Surrogate-model predictions for possibly hypothetical materials

## Sr₂RhSe₂OF [P1, No. 1], neutral Sr monovacancy (VSr), strontium-rich environment
ML-r2SCAN meta-GGA results
defect formation energy: 6.66 eV